Surrogate-model predictions for real and hypothetical materials (not calculations)

Calculations on a-Si₀.₈₅Zr₀.₁₅O₂ with ML-r²SCAN+rVV10 (remark: a learned potential made the glass) yield a volumetric mass density of 2.6 g/cm³.
Calculations on triclinic BeSn₂Ge₂Te₅ (P1̄) with ML-HSE06 hybrid DFT yield a predicted bandgap of 0.6 eV.
Calculations on the (110) face of monoclinic Ca₆Pd₂N (P2₁/c) with ML-r2SCAN meta-GGA yield a surface formation energy of 0.7 J m⁻².
With ML-HSE06 hybrid DFT, we obtain for triclinic F₁₀H₁₆Li₄Sb₂O₁₀ (P1̄) a predicted bandgap of 6.3 eV.
Calculations on tetragonal NdBiOS₂ (P4/nmm) with ML-HSE06+D3 yield a formation energy from the elements of -1.8 eV atom⁻¹.
Calculations on the Ge–Co antisite pair in tetragonal SrCo₂Ge₂ (I4/mmm) (charge: 0) with ML-r2SCAN meta-GGA yield a formation energy of a pair of neighbouring anti-site defects of 3.0 eV.
With ML-r2SCAN meta-GGA, we obtain for AgIr in contact with a-ZrO₂ (remark: a learned potential made the glass) an ideal work of separation with unrelaxed surfaces of 0.7 J m⁻².
Calculations on N on O's site in RbZn2(HPO4)(PO4) (P-1) (in the growth that favours it most) with ML-r²SCAN with HSE06 band edges (remark: further charges may be stable) yield a formation energy with the Fermi level at midgap of 3.5 eV.
Calculations on cubic Ag₇AsSe₆ (P2₁3) with ML-r2SCAN meta-GGA yield an effective mass of a hole (m*h) of 2.8 mₑ.
With ML-r2SCAN meta-GGA, we obtain for a-Si-H (32 at.% H, balance Si, ρ = 1.958 g/cm³) (remark: a learned potential made the glass) an ε(0) of 11.
With ML-r²SCAN+rVV10, we obtain for triclinic SrMg₃Rh₂Se₈ (P1̄) a bulk modulus B0 of 59 GPa.
Calculations on the (100) surface of SrMg8Cd3S12 (P1) with ML-r²SCAN+rVV10 yield an E_vac − E_VBM of 6.3 eV.
With an ML model of a dielectric-dependent hybrid with spin–orbit coupling, we obtain for Ba0.5Sr0.5HfO3/Sr0.5Pb0.5HfO3 on Ba0.5Pb0.5Hf0.5Ti0.5O3(001) (remark: this method failed a lab check) an electron barrier from Ba₀.₅Sr₀.₅HfO₃ into Sr₀.₅Pb₀.₅HfO₃ of -0.6 eV.
With ML-r²SCAN+rVV10, we obtain for the point defect Va_{Pd}⁰ in triclinic Pd₈P₂S (P1) (Pd-rich) an E_form of 0.7 eV.
Calculations on orthorhombic Ba₈ZnSn₃Sb₈P₂ (Imm2) with ML-G0W0 with spin-orbit coupling yield a predicted bandgap of 0.9 eV.
With ML-HSE06 with spin–orbit coupling, we obtain for the Mg₀.₈₇₅Hg₀.₁₂₅Te/Hg₀.₃₁₂₅Cd₀.₆₈₇₅S₀.₃₁₂₅Se₀.₆₈₇₅ interface (substrate: InAs(110)) (remark: this method failed a lab check) a hole barrier from Hg₀.₁₂₅Mg₀.₈₇₅Te into Hg₀.₃₁₂₅Cd₀.₆₈₇₅S₀.₃₁₂₅Se₀.₆₈₇₅ of 0.4 eV.
With ML-r²SCAN with HSE06 band edges, we obtain for the point defect Hᵢ in tetragonal AgZn₂AlS₄ (I4̄2m) (growth conditions giving the lowest defect formation energy) (remark: further charges may be stable) a formation energy with the Fermi level at midgap of 1.8 eV.
Calculations on the (101̄4) face of rhombohedral LuMnInSe₄ (R3̄) with ML-r2SCAN meta-GGA yield an E_vac − E_VBM of 5.5 eV.
With ML-r2SCAN meta-GGA, we obtain for triclinic Ce₆CdSi₂Te₁₄ (P1̄) a formation energy from the elements of -1.2 eV atom⁻¹.
Calculations on the Fe(110) [Im3̄m]/HfO₂(110) [Fm3̄m] interface, coincidence cell 2 with ML-r²SCAN+rVV10 with HSE06 band edges (remark: this method failed a lab check) yield a ΦBn of 1.6 eV.
With ML-r²SCAN with HSE06 band edges, we obtain for PdSn on a diamond(110) substrate (remark: this method failed a lab check) a ΦBn of 4.1 eV.
With ML-HSE06 with spin–orbit coupling, we obtain for In0.5Ga0.5P/CdSe on GaAs(110) (remark: this method failed a lab check) a hole barrier from In₀.₅Ga₀.₅P into CdSe of 0.0 eV.
Calculations on Li on Cd's site in Cd5TeS4 (I-4m2) with ML-HSE06 hybrid DFT (remark: further charges may be stable) yield a (0/−) acceptor level above the valence band of 0.1 eV.
Calculations on the (1̄11) face of triclinic Sr₄Hf₃O₁₀ (P1) (from the bulk band edges) with ML-HSE06 hybrid DFT yield an E_vac − E_VBM of 5.9 eV.
Calculations on the Ag(110)–ML ZrS₃ interface with ML-r²SCAN+rVV10 yield a work of separation without relaxation of 0.8 J m⁻².
Calculations on the GaAs/InP₀.₉₃₇₅As₀.₀₆₂₅ interface (substrate: InP(001)) with ML-HSE06 with spin–orbit coupling (remark: this method failed a lab check) yield a hole barrier from GaAs into InAs₀.₀₆₂₅P₀.₉₃₇₅ of 0.6 eV.
With ML-r²SCAN+rVV10 with HSE06 band edges, we obtain for the Tl(101̄0)–ML PtSe₂ interface (remark: this method failed a lab check) a ΦBn of 0.6 eV.
With ML-r²SCAN, quasi-harmonic to first order, we obtain for LaB3O6 (Pc) a mean linear thermal expansion coefficient at 300 K from r2SCAN of 7 ppm/K.
Calculations on amorphous Mg53Al23Ta16Si8 oxide with ML-r2SCAN meta-GGA (remark: a learned potential made the glass) yield a ΔEf of -3.0 eV atom⁻¹.
Calculations on the YScO₃/CaZrO₃ interface (substrate: SrZr₀.₇₅Ge₀.₂₅O₃(001)) with an ML model of a dielectric-dependent hybrid with spin–orbit coupling (remark: this method failed a lab check) yield a hole barrier from YScO₃ into CaZrO₃ of 0.6 eV.
Calculations on YRh₅ on an AlGaN₂(0001) substrate with ML-r2SCAN meta-GGA yield an interface energy per unit area of 0.4 J m⁻².
With ML-r2SCAN meta-GGA, we obtain for tetragonal Sc₆Co₅ (I4/mmm) a Drude plasma frequency of 3.2 eV.